Estimates, from a fitted model

# ML-estimated electrical resistivity [μΩ-cm]; ML-estimated Debye temperature [K]; ML-estimated modulus of rigidity [GPa]
CrCdRh, 34.9 310 58
Ca1 Eu1 Sb2 (P-62m, #189), 139 194 22.6
Cd7 Ta3, 39.6 245 53
Eu1 Mg11 P7 Rh16, 44.6 359 72
VAsCo, 360 428 85
Co3 Si5 Tm2, 93 461 84
Hf4 Pd2 S1, 268 187 44.8
Co0.95Ni0.3Ge (P213), 77 396 71
RbEuFe4As3.9N0.1, 260 251 33.0
Ho2 In1 Rh2, 40.8 231 37.2
TaRuPb, 131 208 48.1
PdCr0.05Co0.95O2, 6.3 474 90
B2 Ho1 N1 Ni2, 43.2 434 88
Os5SiB1.25Ge0.75, 118 328 126
Bi2 Mn3, 870 166 19.9
Mn3Si0.1P0.9, 281 427 71
CaAu0.0186Cu1.8414P2, 43.5 345 49.7
Ni1 S1 Yb1, 106 296 49.6
C1 Mg1 Nb2, 39.8 476 87
SmNi2B2C, 39.3 465 77
C1 Mn8, 134 480 93
Ge1 Rh2 Yb1, 37.5 252 53
Al1 B1, 4.68 745 84
Al5 Y1, 23.5 435 39.0